# Approximate values from a learned model for possibly hypothetical materials (not simulated directly)

When Zn3Ga9Bi2Au (Cccm) is calculated with ML-r2SCAN, the sunlight absorbed by an opaque piece is 21.0 %.